Properties predicted by machine learning for real and hypothetical materials (not first-principles results).

With ML-r2SCAN, we obtain for Ir4Sn6ScLi in P-6m2 a plasma energy ħω_p of 3.96 eV.
With ML-r2SCAN, we obtain for PbTcSi2 in Cm a plasma energy ħω_p of 3.24 eV.
Calculations on IrGe4 in P4/nbm with ML-r2SCAN yield a plasma energy ħω_p of 4.20 eV.
Calculations on Ru2VTi in P4/mmm with ML-r2SCAN yield a plasma energy ħω_p of 4.55 eV.
With ML-r2SCAN, we obtain for Cr2Tb in P6_3/mmc a plasma energy ħω_p of 1.89 eV.
Calculations on Nb5Ge3C in P6_3/mcm with ML-r2SCAN yield a plasma energy ħω_p of 3.15 eV.
With ML-r2SCAN, we obtain for Y2Co3CuAs4 in P-4m2 a plasma energy ħω_p of 3.46 eV.
With ML-r2SCAN, we obtain for InIr3Ti2 in P4/mmm a plasma energy ħω_p of 4.35 eV.
With ML-r2SCAN, we obtain for ZrScMn2S6 in R3 a plasma energy ħω_p of 1.23 eV.
With ML-r2SCAN, we obtain for In3ZnPt2La3 in P-62m a plasma energy ħω_p of 3.02 eV.
With ML-r2SCAN, we obtain for Ca3Y3Al14Ir4 in C2 a plasma energy ħω_p of 2.64 eV.
With ML-r2SCAN, we obtain for Ti9ZrSc8B36 in R-3m a plasma energy ħω_p of 3.52 eV.
Calculations on W2SnSe6 in C2/m with ML-r2SCAN+rVV10 yield a plasma energy ħω_p of 1.70 eV.
Calculations on ZnSr2 in C2/m with ML-r2SCAN yield a r2SCAN plasma frequency of 2.81 eV.
Calculations on Ga2Co2Ba2N in C2/m with ML-r2SCAN yield a plasma energy ħω_p of 2.07 eV.
Calculations on AgV4SiN2 in P-6m2 with ML-r2SCAN yield a plasma energy ħω_p of 2.85 eV.